Au1 Ge3 La2 Zn4 (space group P-4m2, #115); ML-DFT-r2SCAN; ε2^inter(1 eV) 31.1
As14 Ga13 Mg1 Pd5 (space group F-43m, #216); ML-DFT-r2SCAN; ε2^inter(1 eV) 6.6
Zr4Ni12Pd9Pt8Rh3 (space group Amm2); ML-DFT-r2SCAN; ε2^inter(1 eV) 50.0
P2W3Cu4 (space group Cm); ML-DFT-r2SCAN; ε2^inter(1 eV) 30.4
In3 Ni1 Si2 Y3 (space group P4mm, #99); ML-DFT-r2SCAN; ε2^inter(1 eV) 23.5
Ba11Sr2Sb8PRu (space group P4mm); ML-r2SCAN+rVV10; ε2^inter(1 eV) 2.35
Ag6 Al3 Ca2 (space group R-3c, #167); ML-DFT-r2SCAN; ε2^inter(1 eV) 45.7
Ba3 Bi7 Ca3 Ti2 (space group I4mm, #107); ML-r2SCAN+rVV10; ε2^inter(1 eV) 7.7
B3 Co7 (space group Pbcm, #57); ML-DFT-r2SCAN; ε2^inter(1 eV) 49.1
Al11 Se16 (space group P-4m2, #115); ML-DFT-r2SCAN; ε2^inter(1 eV) 0.560
Sc18Ti2Hg3Te9 (space group P-62m); ML-DFT-r2SCAN; ε2^inter(1 eV) 28.5
Os1 Si3 Th1 (space group I4mm, #107); ML-DFT-r2SCAN; ε2^inter(1 eV) 19.2